{"formula": "Ho2Co2In", "sg": "P4/mbm, tetragonal", "xc": "ML-r2SCAN meta-GGA", "electrical resistivity at 300 K [uOhm cm]": 65}
{"formula": "BeTc3BPd3", "sg": "I-4, tetragonal", "xc": "ML-r2SCAN meta-GGA", "electrical resistivity at 300 K [uOhm cm]": 57}
{"formula": "Rh2B", "sg": "Pnma", "xc": "ML-r2SCAN meta-GGA", "electrical resistivity at 300 K [uOhm cm]": 62}
{"formula": "InSnCu2", "sg": "R-3m, rhombohedral", "xc": "ML-r2SCAN meta-GGA", "electrical resistivity at 300 K [uOhm cm]": 7.6}
{"formula": "CaPd3", "sg": "I4/mmm, tetragonal", "xc": "ML-r2SCAN meta-GGA", "electrical resistivity at 300 K [uOhm cm]": 21.9}
{"formula": "ZrNbB4", "sg": "Immm, orthorhombic", "xc": "ML-DFT (PBEsol)", "electrical resistivity at 300 K [uOhm cm]": 6.7}
{"formula": "Y2CoOsPd2", "sg": "P-62m", "xc": "ML-r2SCAN meta-GGA", "electrical resistivity at 300 K [uOhm cm]": 48}
{"formula": "Sc3Pt2Si3", "sg": "Cmcm, orthorhombic", "xc": "ML-r2SCAN meta-GGA", "electrical resistivity at 300 K [uOhm cm]": 43.8}
{"formula": "Ce3Rh2", "sg": "R-3, rhombohedral", "xc": "ML-r2SCAN meta-GGA", "electrical resistivity at 300 K [uOhm cm]": 203}
{"formula": "YCuSi3", "sg": "Cm, monoclinic", "xc": "ML-r2SCAN meta-GGA", "electrical resistivity at 300 K [uOhm cm]": 28.2}
{"formula": "ScAs", "sg": "Fm-3m, cubic", "xc": "ML-DFT (PBEsol)", "electrical resistivity at 300 K [uOhm cm]": 16.5}
{"formula": "Y9Si2Ni13Rh6", "sg": "Fm-3m", "xc": "ML-r2SCAN meta-GGA", "electrical resistivity at 300 K [uOhm cm]": 82}
{"formula": "Sr6PtN", "sg": "P-1, triclinic", "xc": "ML-r2SCAN meta-GGA", "electrical resistivity at 300 K [uOhm cm]": 32.7}
{"formula": "Sc3Ni7Ge4", "sg": "P6_3/mmc, hexagonal", "xc": "ML-r2SCAN meta-GGA", "electrical resistivity at 300 K [uOhm cm]": 52}
{"formula": "Zr2CoB6", "sg": "Pbam, orthorhombic", "xc": "ML-r2SCAN meta-GGA", "electrical resistivity at 300 K [uOhm cm]": 35.8}
{"formula": "ZrTi2C3", "sg": "P-3m1, trigonal", "xc": "ML-DFT (PBEsol)", "electrical resistivity at 300 K [uOhm cm]": 12.8}
{"formula": "MgPd3", "sg": "P6_3/mmc, hexagonal", "xc": "ML-r2SCAN meta-GGA", "electrical resistivity at 300 K [uOhm cm]": 20.6}
{"formula": "Al4Fe5Ge3B3", "sg": "Cmmm", "xc": "ML-r2SCAN meta-GGA", "electrical resistivity at 300 K [uOhm cm]": 50}
{"formula": "Sc2TaC3", "sg": "C2/m, monoclinic", "xc": "ML-r2SCAN meta-GGA", "electrical resistivity at 300 K [uOhm cm]": 15.7}
{"formula": "Cu3Sn", "sg": "Pmmn, orthorhombic", "xc": "ML-r2SCAN meta-GGA", "electrical resistivity at 300 K [uOhm cm]": 6.3}
{"formula": "CaMn2P2", "sg": "I4/mmm, tetragonal", "xc": "ML-DFT (PBEsol)", "electrical resistivity at 300 K [uOhm cm]": 86}
{"formula": "AgCuSb", "sg": "F-43m", "xc": "ML-r2SCAN meta-GGA", "electrical resistivity at 300 K [uOhm cm]": 9.8}
{"formula": "TaMn3GaW", "sg": "P3, trigonal", "xc": "ML-r2SCAN meta-GGA", "electrical resistivity at 300 K [uOhm cm]": 107}